Machine-learning estimates, not calculations

baddeleyite-type HfO2, single Be interstitial directly beside substitutional Te on the O site | ML-HSE06 | defect-pair binding energy for Te_O(+6) + Be_i(+2) → Te_O–Be_i(+8) -1.87 eV
monoclinic Ga2O3, Fe_Ga substitution paired with Hf in place of one Ga atom | ML-HSE06 | binding energy (positive if they attract) (Fermi level at mid-gap) 0.06 eV
hafnon, HfSiO4, vacancy-assisted As on O sites (with V_O), q = -1 | estimated HSE06 | kinetic barrier to long-range diffusion 4.15 eV
α-quartz SiO2, Ga on Si's site next to interstitial H | ML-estimated HSE06 | stabilization energy of the pair in Ga_Si(0) + H_i(+1) → Ga_Si–H_i(+1) 0.66 eV
molybdenite (MoS2) in P63/mmc, first-neighbour pair formed by substitutional Mo on the S site and a single Cu interstitial | surrogate HSE06 (remark: shallow levels aren't counted) | thermodynamic +2/+1 level above the valence band 0.18 eV
β-Si3N4, interstitial C next to interstitial Cr | estimated HSE06 | binding energy (attraction positive) for C_i(-1) + Cr_i(0) → C_i–Cr_i(-1) 2.74 eV
zinc-blende InP in F-43m, interstitial Ni beside interstitial Cr | ML-estimated HSE06 | binding energy for Cr_i(0) + Ni_i(0) → Cr_i–Ni_i(0) 0.36 eV
wurtzite GaN, Y on the Ga sublattice and F on the N sublattice on neighbouring sites | estimated HSE06 | stabilization energy of the pair in F_N(+2) + Y_Ga(0) → F_N–Y_Ga(+2) 0.51 eV
alpha-Al2O3 in R-3c, Sr substituting for Al beside C substituting for Al | ML-HSE06 (remark: shallow levels aren't counted) | (-2/-3) level measured from the valence band maximum 6.32 eV
wurtzite AlN, Fe substituting for Al paired with an Y atom occupying an Al site | ML-HSE06 (remark: shallow levels aren't counted) | E(0/-1) − E_VBM 3.32 eV
NiSi2 in Fm-3m, zinc migration by the vacancy mechanism, fluorite-type, on Si's site, paired with a vacancy of Si | estimated r2SCAN | kinetic barrier to long-range diffusion 1.98 eV
diamond-cubic Ge, B_Ge-Pt_Ge complex | ML-predicted HSE06 | complex binding energy, B_Ge(-1) + Pt_Ge(-1) → B_Ge–Pt_Ge(-2) -0.31 eV